Rough figures, taken from calculations and perturbed at random

Q: What does approximate r2SCAN give for As_int with charge +1 in cuprite Cu2O (remark: The lowest form's or the saddle's largest moves, in the smaller cell and then in HSE06, add up to over 0.8 Å, so HSE06's value is less sure)?
A: The migration barrier (in all three dimensions) is 0.42 eV.